Values estimated by a neural network for materials that may not exist (not first-principles results)

Q: What does ML-DFT-r2SCAN give for the Al_C defect in yttrium scandium carbide (YSc3C3) [P213] (remark: further charges may be stable)?
A: The charge-state transition level (1−/0) referenced to the VBM is 0.33 eV.

Task: estimate the ML-DFT-r2SCAN result for amorphous SnWInAlOx (Sn:W:In:Al = 50:23:14:13) (remark: a learned potential made the glass).
Answer: static dielectric constant 13.5

Q: What does ML-DFT-r2SCAN give for the neutral V_Te defect in sodium titanium telluride (NaTi4Te8) [R-3m] (tellurium-rich environment)?
A: The ΔE_f is 2.11 eV.

Task: estimate the ML-DFT-r2SCAN result for a dilute Mg solute in W [Im-3m].
Answer: enthalpy of solution from the pure element 1.34 eV

Q: What does ML-HSE06 + SOC give for the In0.125Al0.125Ga0.75As/In0.5Al0.5As0.375P0.625 heterojunction, coherently strained to (110)-oriented Ge (remark: this method failed a lab check)?
A: The conduction band offset E_c(second layer) − E_c(first layer) is 0.09 eV.

Q: What does ML-DFT-r2SCAN give for intermetallic Cs5Pt4In [Pc]?
A: The effective hole mass is 3.3 m₀.

Q: What does ML-DFT-r2SCAN give for CsAs(PO4)2 [R-3] (at 300 K)?
A: The lattice contribution to thermal conductivity in the isotopically pure limit is 2.99 W/(m·K).

Q: What does ML-r2SCAN+rVV10 give for a (10-13) slab of silver aluminum phosphide (Ag3AlP2) [P63/mmc]?
A: The electron work function is 4.80 eV.

Q: What does ML-r2SCAN+rVV10 give for AuSn4(010) (Ccce)/LiRhO2(0001) (R-3m) (remark: this method failed a lab check)?
A: The ideal work of separation (W_sep) is 0.68 J/m2.

Task: estimate the ML-RPBE result for a (0001) slab of barium zinc silicide (Ba2Zn2Si) [P312].
Answer: adsorption energy of atomic hydrogen at the GGA-RPBE level -0.42 eV

Task: estimate the ML-DFT-r2SCAN result for amorphous As66Ti29La5 oxide (remark: a learned potential made the glass).
Answer: estimated electronic gap counting tail states 3.03 eV

Task: estimate the ML-DFT-r2SCAN result for amorphous Sn66Zn27Ga7 oxide (remark: a learned potential made the glass).
Answer: static dielectric constant 14.5

Task: estimate the ML-HSEsol result for barium calcium phosphide (BaCa2P2) [I41/a].
Answer: estimated bandgap energy 2.18 eV

Task: estimate the ML-r2SCAN+rVV10 result for Ra6La2Te2N3Cl5 [P1].
Answer: effective hole mass 2.84 m₀

Q: What does ML-DFT-r2SCAN give for NPtSb [F-43m]?
A: The intrinsic resistivity at 300 K is 36.0 micro-ohm cm.

Task: estimate the ML-DFT-r2SCAN result for intermetallic Cu2SnRu16Pb [P2/m].
Answer: shear modulus 103 GPa